Zn0.625Cd0.375S/AlAs on Zn0.625Cd0.375S(001) / ML-HSE06+SOC (remark: this method failed a lab check) / conduction band offset ΔE_c (positive if lower in Zn₀.₆₂₅Cd₀.₃₇₅S) 0.3 eV
InAlAs (In content 50%)/Al₀.₁₈₇₅Ga₀.₈₁₂₅As₀.₇₅P₀.₂₅ interface, coherently strained to (001)-oriented Si₀.₇₅Ge₀.₂₅ / ML-HSE06+SOC (remark: this method failed a lab check) / conduction band offset ΔE_c (positive if lower in In₀.₅Al₀.₅As) 0.2 eV